CrB4(101) [Pnnm]/ZnS(10-10) [P6_3mc] [4H polytype] by ML-r2SCAN+rVV10 → interface dipole barrier 0.31 eV